In place of calculations or measurements, all entries below give a machine-learned model's estimate of what the named method would yield. Some random noise has been added.

The work of separation (relaxed, with the impurity staying on whichever surface gives the lower energy) for a layer of Al (001) on a substrate of LaScO$_3$ (100) with Cl at a dose of 6.6e14 cm^-2 sandwiched between them (remark: not checked against measurements), according to ML-estimated r²SCAN, is 1.2 J m⁻².
Density functional theory with ML-estimated r²SCAN puts the relaxed separation energy per unit area for an interface holding B at 13.0 atoms per nm² between RuAl (110) and W-terminated WC (0001) (remark: not checked against measurements) at 4.13 J m⁻².
ML-estimated r2SCAN+rVV10 predicts the interfacial work of separation for the Ir (111)/Nb$_2$O$_5$ (110) boundary decorated with C at 0.25 monolayer coverage (remark: this method failed a lab check: a work of adhesion's change between two substrates) to be about 0.7 J m⁻².
Note on a defect pair of Sb substituting for S and As substituting for S in 2H-tungsten(IV) sulfide (P63/mmc): E_b for neutral defects (positive if bound) with ML-estimated HSE06 is 0.3 eV.
In the ML-estimated r²SCAN description of an interstitial Ti atom placed at the Li-on-SiGe (001) interface (remark: an idealized interface), the best-site segregation energy (interface minus semiconductor interior) is -0.27 eV.
In this work, the binding energy for neutral pair from neutral constituents (positive means attraction) for N on O's site next to interstitial Fe in rutile TiO2 (P42/mnm) at the ML-estimated HSE06 level is 2.61 eV.
This section concerns RhSn$_2$ (relaxed from COD 1523795) on Si (111) with the Nb interstitial at the interface (remark: an idealized interface), whose bulk-to-interface transfer energy (dopant energy at the best interface site minus that in the semiconductor) in ML-estimated r²SCAN is -1.7 eV.
In this work, the relaxed work of separation for the Nb (110)/La$_2$O$_3$ (0001) stack with N at a coverage of 0.92 ML between the layers (remark: not checked against measurements) at the ML-estimated r²SCAN level is 1.2 J m⁻².
Using ML-estimated HSE06, we find that the binding energy Eb (neutral defects, > 0 is attractive) for the complex formed by a tantalum-on-silicon substitution and interstitial tantalum in zinc-blende Si0.5Ge0.5 (F-43m, an ordered alloy) is about 1.7 eV.
What does ML-estimated r2SCAN+rVV10 give for the relaxed separation work (lower of the values for leaving the impurity on the film or on the substrate) of a layer of Pb (111) on a substrate of NbB (010) with F at 7.2 atoms per nm² sandwiched between them (remark: this method has passed no lab check, and failed one on pairs that react)? 1.0 J m⁻².
What does ML-estimated r²SCAN give for the segregation energy per dopant atom of an extra N atom between lattice sites located at the Ge (001)/Yb$_3$Si$_5$ boundary (remark: an idealized interface)? -3.1 eV.
For the Cu (111)/Sr-terminated SrMoO$_3$ (001) boundary decorated with 5.1 atoms/nm² of F (remark: this method has passed no lab check, and failed one on pairs that react), the relaxed separation work (lower of the values for leaving the impurity on the film or on the substrate) at the ML-estimated r2SCAN+rVV10 level of theory is about 0.8 J m⁻².
Result for interstitial Al at the boundary between Si (110) and a film of Au (fcc) (remark: an idealized interface), ML-estimated r²SCAN level, segregation energy (dopant energy at the best interface site minus that inside the semiconductor): -3.7 eV.
As for an interstitial W atom at the interface of Zr$_5$Si$_3$ on Si (111) (remark: an idealized interface), the best-site segregation energy with ML-estimated r²SCAN comes out at -3.9 eV.
With exchange and correlation described by ML-estimated HSE06, the pair binding energy (> 0 is attractive) for neutral pair from neutral constituents for the Ru–Ga complex (RuSi–GaSi) in Si (elemental silicon) is -0.1 eV.
Within the ML-estimated HSE06 approximation, the trapping energy (energy released when the neutral cluster binds one more neutral interstitial) for a single Na interstitial held at the dopant-decorated vacancy As2V in diamond cubic Si (Fd-3m) takes the value 2.29 eV.
